# Predictions of a model fitted to DFT

compound & symmetry & functional & predicted V(dE_g/dV) [eV] \\
\hline
alpha-K2Te2 & - & ML-r2SCAN+rVV10 & 0.86 \\
C18H48Ge4Si & No. 146 & ML-r2SCAN+rVV10 & -2.52 \\
Fe2CoCrO6 & No. 14 & ML-r2SCAN+U & 0.19 \\
Li18RuO26 & No. 61 & ML-r2SCAN meta-GGA & 0.30 \\
CaP2Se6 & No. 9 & ML-r2SCAN meta-GGA & 1.17 \\
BaTaF7 & No. 11 & ML-r2SCAN meta-GGA & 0.02 \\
C9H16ClCuCoO8 & No. 2 & ML-r2SCAN+rVV10 & 0.18 \\
TlBiF6 & No. 148 & ML-r2SCAN meta-GGA & 0.32 \\
MnAs2Se4 & No. 12 & ML-r2SCAN+rVV10 & 0.36 \\
LiAl7O2N6 & No. 10 & ML-r2SCAN meta-GGA & -6.57 \\
CaMgAsF6 & No. 163 & ML-r2SCAN+U & 0.30 \\
Sr4As2S & No. 227 & ML-r2SCAN+rVV10 & -0.28 \\
RhPO4 & No. 2 & ML-r2SCAN+rVV10 & -2.24 \\
HfSnSe4 & Imm2 & ML-r2SCAN+rVV10 & 4.26 \\
Sr19O18(O2) & No. 85 & ML-r2SCAN meta-GGA & 0.60 \\
ScSbO3 & No. 160 & ML-r2SCAN meta-GGA & 1.05 \\